# Output of a DFT surrogate for possibly hypothetical materials (not calculations)

| Formula | Symmetry | Case | Method | Remark | (-/0) defect level above the top of the valence band [eV] |
|---|---|---|---|---|---|
| GaIn3P4 | P-43m | Fe on Ga's site | ML-HSE06 hybrid DFT | further charges may be stable | 0.64 |
| monoclinic Rb6Y3OF15 | No. 4 | F_O | ML-r²SCAN+rVV10 with HSE06 band edges | further charges may be stable | 2.78 |
| trigonal ScGe3N5 | No. 156 | Sc_N | ML-HSE06 hybrid DFT | further charges may be stable | 2.19 |
| orthorhombic V2O5 | No. 19 | v_V | ML-r²SCAN with HSE06 band edges | further charges may be stable | 1.62 |
| cubic Y2O3 | No. 206 | Mg_Y | ML-PBE0 | further charges may be stable | 1.47 |
| rhombohedral ZnS | No. 160 | Ag_Zn | ML-r²SCAN with HSE06 band edges | further charges may be stable | 0.84 |
| orthorhombic K2PdAs2S5 | No. 63 | V_As | ML-DD-RSH-CAM | further charges may be stable | 1.67 |
| monoclinic CaP2O6 | No. 9 | N_O | ML-HSE06 hybrid DFT | further charges may be stable | 2.46 |
| monoclinic GeSe2 | No. 14 | N_Se | ML-r²SCAN+rVV10 with HSE06 band edges | further charges may be stable | 0.84 |
| trigonal Mg2CdO3 | No. 164 | O_i | ML-HSE06 hybrid DFT | further charges may be stable | 3.07 |
| orthorhombic RuTe2 | No. 58 | F_Te | ML-HSE06 hybrid DFT | further charges may be stable | 0.39 |
| monoclinic NbOBr3 | No. 13 | S_Br | ML-HSE06 hybrid DFT | further charges may be stable | 1.51 |